Q: What does ML-r2SCAN+rVV10 give for At₂I (C2)?
A: The predicted Eg (direct) is 1.37 eV.

Task: estimate the ML-r2SCAN+rVV10 result for La10H10Cu2O12 (P21/c).
Answer: predicted Eg (direct) 1.37 eV

Q: What does ML-r2SCAN give for RbNaGeSi₅As₆ (P2₁/m)?
A: The predicted Eg (direct) is 1.51 eV.

Task: estimate the ML-r2SCAN result for Co₇(HAsO₄)₄(AsO₄)₂ (P1̄).
Answer: predicted Eg (direct) 1.80 eV

Task: estimate the ML-HSE06 result for CdTiAs₂ (I4̄2d).
Answer: predicted Eg (direct) 1.66 eV

Task: estimate the ML-HSE06 result for K₄OCl₂ (I4/mmm).
Answer: predicted Eg (direct) 2.39 eV

Task: estimate the ML-r2SCAN+U+rVV10 result for CuWO4 (Pc).
Answer: predicted Eg (direct) 1.75 eV

Task: estimate the ML-r2SCAN result for barium fluorobromide (P4/nmm).
Answer: predicted Eg (direct) 5.40 eV

Task: estimate the ML-HSE06 result for CsSr₇Be₇AlP₇F₁₁ (P2/m).
Answer: predicted Eg (direct) 2.25 eV

Task: estimate the ML-r2SCAN result for Sr5Bi2O2 (P4/mmm).
Answer: predicted Eg (direct) 0.91 eV

Task: estimate the ML-GW (G0W0 from r2SCAN) result for Li3PS4 (I-42m).
Answer: predicted Eg (direct) 4.89 eV

Task: estimate the ML-HSE06 result for RbCoRhSe3 (P21/m).
Answer: predicted Eg (direct) 1.81 eV

Q: What does ML-HSE06 give for Eu₃RuO₇ (Cmc2₁)?
A: The predicted Eg (direct) is 2.11 eV.

Q: What does ML-r2SCAN give for RbNpO₂(TiO₃) (Pmn2₁)?
A: The predicted Eg (direct) is 0.97 eV.

Task: estimate the ML-r2SCAN+rVV10 result for Ba₃Bi₂Te₂O₄ (P2₁).
Answer: predicted Eg (direct) 1.47 eV

Task: estimate the ML-HSE06 result for Yb₂AlBiO₆ (I4/m).
Answer: predicted Eg (direct) 2.49 eV

Task: estimate the ML-HSE06 result for C6H8CuIAs2 (P21/c).
Answer: predicted Eg (direct) 3.12 eV

Task: estimate the ML-HSE06 result for CsPrTe₄ (P4/nbm) (remark: 4f levels left out).
Answer: predicted Eg (direct) 1.64 eV

Task: estimate the ML-HSE06 result for CaGaSiAs₃ (Cc).
Answer: predicted Eg (direct) 1.50 eV

Q: What does ML-r2SCANh give for K₃Mg₂PaSe₃S₃ (P2₁/c)?
A: The predicted Eg (direct) is 2.71 eV.

Q: What does ML-r2SCAN+rVV10 give for AuHfF₆ (P1̄)?
A: The predicted Eg (direct) is 1.46 eV.

Task: estimate the ML-HSE06 result for Gd₂Be₃U₂O₁₂ (I4₁/acd).
Answer: predicted Eg (direct) 3.64 eV

Task: estimate the ML-r2SCAN result for SiTa2O6 (Cmmm).
Answer: predicted Eg (direct) 0.71 eV

Q: What does ML-r2SCAN+rVV10 give for Gd10H18N4O6 (P-1)?
A: The predicted Eg (direct) is 2.47 eV.